# Predictions of a model fitted to DFT

[ML-RPBE] As2O5(20-1) slab (C2/c): adsorption energy of Cl by RPBE = 1.17 eV
[ML-r2SCAN with hybrid band edges] a-Hf0.7Dy0.3O1.85 on 4H-SiC (remark: a learned potential made the glass; this method failed a lab check; 4f levels left out): electron barrier = 0.64 eV
[ML-r2SCAN+D3] amorphous As30Ge18Ga10S42 (remark: a learned potential made the glass): formation energy = -0.21 eV/atom
[ML-r2SCAN with HSE06 band edges] Be2Sn2AsP3 (C2), V_{As} (remark: further charges may be stable): transition level above valence band (0/-1) = 1.00 eV
[ML-r2SCAN and r2SCAN+rVV10] Tl2GeCl2 (P-3m1): static dielectric constant = 27.5
[ML-r2SCAN+rVV10] hexagonal MoC(10-10)/monoclinic ZrO2(111) (remark: this method failed a lab check): work of separation = 1.37 J/m²
[an ML model of a dielectric-dependent hybrid + spin-orbit coupling] SrSnO3/La0.5Bi0.5ScO3 on LaScO3(001) (remark: this method failed a lab check): electron barrier from the first layer into the second = 0.95 eV
[ML-r2SCAN on a learned potential's paths] Rh2NSb (I4/mmm), Rh migration by the vacancy mechanism, path: the easiest: migration barrier = 1.80 eV
[ML-r²SCAN] Mg6Cd2Al (P-62m): plasma frequency = 5.92 eV
[ML-r²SCAN] PrSr2Si(011) slab (Pnma): work function = 2.43 eV
[ML-r²SCAN] La3ZnAlS7(10-10) slab (P6_3): surface energy = 0.64 J/m2
[ML-r²SCAN] ZrPtAs2 (Pnma): plasma frequency = 2.83 eV
[ML-r²SCAN] SrCa2YS4 (P2/m): estimated band gap = 0.00 eV
[ML-r²SCAN] La2Al15Ga2 (R-3m): formation energy = -0.17 eV/atom
[ML-r2SCAN+U] Rb4ScGa4SbO12 (P21): estimated band gap = 3.44 eV
[ML-r²SCAN] Cs2TiO3(113) slab (P4/mmm): surface energy = 0.32 J/m2
[ML-r2SCAN+rVV10] Ge28Sb33Se39 glass (at.%) (remark: a learned potential made the glass): density = 5.26 g/cm³
[ML-r²SCAN] ZrMnGe (P4/nmm): resistivity at 300 K = 64 μΩ cm
[ML-r2SCAN+rVV10] SrAl2Sn2(01-11) slab (P-3m1): work function = 3.79 eV
[an ML model of a dielectric-dependent hybrid + spin-orbit coupling] Sr0.5Pb0.5SnO3–YLuO3 heterointerface on a (001) Ba0.5Pb0.5Hf0.75Sn0.25O3 substrate (remark: this method failed a lab check): hole barrier from the first layer into the second = -0.08 eV
[ML-PBEsol] Lu2Ti2O7 (I-42d): formation energy = -3.39 eV/atom
[ML-r2SCAN+rVV10] Bi4Se5(001) slab (P4/mmm): surface energy = 0.22 J/m2
[ML-r2SCAN+rVV10] tetragonal Ti4O5(101)/tetragonal Sr4P2O(001) (remark: this method failed a lab check): work of separation = 1.63 J/m²
[ML-r²SCAN] Cu2RhSn (P4/mmm): estimated band gap = 0.00 eV
[ML-r2SCAN with hybrid band edges] amorphous Ti0.6Ga0.4O1.31N0.33 on 4H-SiC (remark: a learned potential made the glass; this method failed a lab check): electron barrier = -0.42 eV
[ML-r2SCAN+rVV10 with HSE06 band edges] cubic CdSe(110) on top of orthorhombic Bi2SiO5(110): valence offset (film less substrate) = 1.28 eV
[ML-r²SCAN] amorphous Os72Y23Sr5 oxide (remark: a learned potential made the glass): formation energy = -2.28 eV/atom
[an ML model of a dielectric-dependent hybrid + spin-orbit coupling] KTaO3–K0.5Ag0.5NbO3 heterointerface on a (001) AgNbO3 substrate (remark: this method failed a lab check): electron barrier from the first layer into the second = -0.58 eV
[ML-r²SCAN] LiSbN2 (I-42d): mean lattice thermal conductivity with one isotope of each element at 300 K by the Boltzmann equation in r2SCAN = 33 W/(m K)
[ML-r²SCAN] Pb/AlAs(110) interface: interface energy = 0.76 J/m²
[ML-r²SCAN] Si0.64Al0.23Zr0.13O1.26N0.42 glass (remark: a learned potential made the glass): static dielectric constant = 7.6
[ML-HSE06] strontium orthogermanate (Fddd), neodymium atom occupying a germanium lattice site (remark: further charges may be stable; 4f levels left out): transition level above valence band (+1/0) = 1.05 eV